Machine-learning estimates, not calculations

Hf0.5Zr0.5O2 in hafnia's polar orthorhombic form, with Hf and Zr in alternate (001) planes, Ta on Hf's site next to interstitial Hf by estimated HSE06 -> defect-pair binding energy for Ta_Hf(0) + Hf_i(0) → Ta_Hf–Hf_i(0) 1.18 eV